{"formula": "AgMg2AlO4(110) slab", "sg": "I-42m, tetragonal", "xc": "ML-DFT (r2SCAN)", "surface energy [J/m2]": 1.42}
{"formula": "Cs2CaHgI6", "sg": "P-3m1", "xc": "ML-r²SCAN+rVV10", "estimated band gap [eV]": 1.53}